# Surrogate-model predictions for materials that may not exist (not first-principles results)

| crystal | method | remark | result |
|---|---|---|---|
| In0.5Ga0.5As0.8125P0.1875–In0.5625Al0.4375As0.9375Sb0.0625 heterointerface, strained to InP (110) | ML-HSE06+SOC | this method failed a lab check | CBO (In0.5625Al0.4375As0.9375Sb0.0625 relative to In0.5Ga0.5As0.8125P0.1875) 0.37 eV |
| Zn0.5625Mg0.4375S0.375Te0.625/In0.375Al0.625Sb on GaSb(110) | ML-HSE06+SOC | this method failed a lab check | CBO (In0.375Al0.625Sb relative to Zn0.5625Mg0.4375S0.375Te0.625) 0.31 eV |
| ZnSe–In0.5625Al0.4375P heterointerface, strained to GaAs (001) | ML-HSE06+SOC | this method failed a lab check | CBO (In0.5625Al0.4375P relative to ZnSe) 0.15 eV |
| Si0.28125Ge0.71875–Si0.8125Ge0.1875 heterointerface, strained to Ge (001) | ML-HSE06+SOC | this method failed a lab check | CBO (Si0.8125Ge0.1875 relative to Si0.28125Ge0.71875) -0.52 eV |
| InP0.9375Sb0.0625–AlAs0.5Sb0.5 heterointerface, strained to ZnTe (001) | ML-HSE06+SOC | this method failed a lab check | CBO (AlAs0.5Sb0.5 relative to InP0.9375Sb0.0625) 0.71 eV |
| Zn0.4375Mg0.5625S/GaAs on GaAs(001) | ML-HSE06+SOC | this method failed a lab check | CBO (GaAs relative to Zn0.4375Mg0.5625S) -0.36 eV |
| Zn0.25Mg0.75S–Al0.8125Ga0.1875As heterointerface, strained to In0.375Al0.625As (001) | ML-HSE06+SOC | this method failed a lab check | CBO (Al0.8125Ga0.1875As relative to Zn0.25Mg0.75S) -0.10 eV |
| In0.5625Ga0.4375Sb/In0.1875Al0.6875Ga0.125Sb on GaSb(001) | ML-HSE06+SOC | this method failed a lab check | CBO (In0.1875Al0.6875Ga0.125Sb relative to In0.5625Ga0.4375Sb) 0.59 eV |
| GaAs0.0625Sb0.9375–In0.625Al0.375N0.75Sb0.25 heterointerface, strained to GaSb (001) | ML-HSE06+SOC | this method failed a lab check | CBO (In0.625Al0.375N0.75Sb0.25 relative to GaAs0.0625Sb0.9375) -0.34 eV |
| In0.0625Ga0.9375As0.6875Sb0.3125–InP heterointerface, strained to InAs0.9375Sb0.0625 (001) | ML-HSE06+SOC | this method failed a lab check | CBO (InP relative to In0.0625Ga0.9375As0.6875Sb0.3125) 0.19 eV |
| In0.0625Ga0.9375As0.5P0.5–Ge0.875Sn0.125 heterointerface, strained to GaP (110) | ML-HSE06+SOC | this method failed a lab check | CBO (Ge0.875Sn0.125 relative to In0.0625Ga0.9375As0.5P0.5) -0.65 eV |
| In0.3125Ga0.6875As0.4375P0.5625–In0.4375Al0.5625As heterointerface, strained to GaAs (001) | ML-HSE06+SOC | this method failed a lab check | CBO (In0.4375Al0.5625As relative to In0.3125Ga0.6875As0.4375P0.5625) 0.16 eV |
| Ge–In0.6875Ga0.3125As0.5625Sb0.4375 heterointerface, strained to GaSb (001) | ML-HSE06+SOC | this method failed a lab check | CBO (In0.6875Ga0.3125As0.5625Sb0.4375 relative to Ge) 0.19 eV |
| AlAs0.125Sb0.875–Al0.0625Ga0.9375Sb heterointerface, strained to InP0.5Sb0.5 (110) | ML-HSE06+SOC | this method failed a lab check | CBO (Al0.0625Ga0.9375Sb relative to AlAs0.125Sb0.875) -0.57 eV |
| In0.5625Al0.0625Ga0.375As–In0.6875Ga0.3125As0.4375P0.5625 heterointerface, strained to InP (001) | ML-HSE06+SOC | this method failed a lab check | CBO (In0.6875Ga0.3125As0.4375P0.5625 relative to In0.5625Al0.0625Ga0.375As) 0.15 eV |
| Si0.09375Ge0.90625/Al0.75Ga0.25As0.375P0.625 on GaAs(001) | ML-HSE06+SOC | this method failed a lab check | CBO (Al0.75Ga0.25As0.375P0.625 relative to Si0.09375Ge0.90625) -0.17 eV |
| In0.1875Al0.375Ga0.4375As–AlP heterointerface, strained to GaP (001) | ML-HSE06+SOC | this method failed a lab check | CBO (AlP relative to In0.1875Al0.375Ga0.4375As) -0.40 eV |
| InAs/In0.8125Ga0.1875As on GaSb(001) | ML-HSE06+SOC | this method failed a lab check | CBO (In0.8125Ga0.1875As relative to InAs) 0.01 eV |
| In0.1875Ga0.8125P0.1875Sb0.8125–Hg0.3125Cd0.25Mg0.4375S0.75Se0.25 heterointerface, strained to GaSb (110) | ML-HSE06+SOC | this method failed a lab check | CBO (Hg0.3125Cd0.25Mg0.4375S0.75Se0.25 relative to In0.1875Ga0.8125P0.1875Sb0.8125) -0.42 eV |
| GaP0.75Sb0.25–Si0.21875Ge0.78125 heterointerface, strained to Ge (110) | ML-HSE06+SOC | this method failed a lab check | CBO (Si0.21875Ge0.78125 relative to GaP0.75Sb0.25) -0.31 eV |
| In0.375Ga0.625As0.8125Sb0.1875–Ge0.96875Sn0.03125 heterointerface, strained to Si0.8125Ge0.1875 (110) | ML-HSE06+SOC | this method failed a lab check | CBO (Ge0.96875Sn0.03125 relative to In0.375Ga0.625As0.8125Sb0.1875) 0.16 eV |
| ZnS0.3125Se0.1875Te0.5–AlP heterointerface, strained to GaAs (001) | ML-HSE06+SOC | this method failed a lab check | CBO (AlP relative to ZnS0.3125Se0.1875Te0.5) -0.60 eV |
| In0.5625Al0.4375P–Hg0.1875Zn0.8125S0.6875Se0.125Te0.1875 heterointerface, strained to GaAs (001) | ML-HSE06+SOC | this method failed a lab check | CBO (Hg0.1875Zn0.8125S0.6875Se0.125Te0.1875 relative to In0.5625Al0.4375P) -0.46 eV |
| CdS–Al0.0625Ga0.9375Sb heterointerface, strained to CdS (110) | ML-HSE06+SOC | this method failed a lab check | CBO (Al0.0625Ga0.9375Sb relative to CdS) 0.67 eV |
| In0.4375Al0.5625As0.75Sb0.25–GaAs heterointerface, strained to In0.5Ga0.5As (001) | ML-HSE06+SOC | this method failed a lab check | CBO (GaAs relative to In0.4375Al0.5625As0.75Sb0.25) -0.41 eV |
| GaAs0.3125Sb0.6875/Si0.34375Ge0.65625 on GaAs0.5P0.5(001) | ML-HSE06+SOC | this method failed a lab check | CBO (Si0.34375Ge0.65625 relative to GaAs0.3125Sb0.6875) -0.03 eV |
| In0.125Al0.25Ga0.625Sb–ZnS0.0625Se0.9375 heterointerface, strained to Hg0.3125Mg0.6875S (110) | ML-HSE06+SOC | this method failed a lab check | CBO (ZnS0.0625Se0.9375 relative to In0.125Al0.25Ga0.625Sb) -0.10 eV |
| Si0.21875Ge0.78125–Si0.625Ge0.375 heterointerface, strained to Si (001) | ML-HSE06+SOC | this method failed a lab check | CBO (Si0.625Ge0.375 relative to Si0.21875Ge0.78125) -0.16 eV |
| Si0.25Ge0.75–Al0.6875Ga0.3125As0.6875Sb0.3125 heterointerface, strained to Si0.5Ge0.5 (110) | ML-HSE06+SOC | this method failed a lab check | CBO (Al0.6875Ga0.3125As0.6875Sb0.3125 relative to Si0.25Ge0.75) -0.16 eV |
| GaAs/In0.0625Al0.3125Ga0.625P on InP(001) | ML-HSE06+SOC | this method failed a lab check | CBO (In0.0625Al0.3125Ga0.625P relative to GaAs) 0.21 eV |
| In0.5Ga0.5As0.0625Sb0.9375–Al0.3125Ga0.6875Sb heterointerface, strained to InAs (110) | ML-HSE06+SOC | this method failed a lab check | CBO (Al0.3125Ga0.6875Sb relative to In0.5Ga0.5As0.0625Sb0.9375) 0.36 eV |
| Zn0.875Cd0.125Se/In0.125Al0.875As on InP(001) | ML-HSE06+SOC | this method failed a lab check | CBO (In0.125Al0.875As relative to Zn0.875Cd0.125Se) 0.34 eV |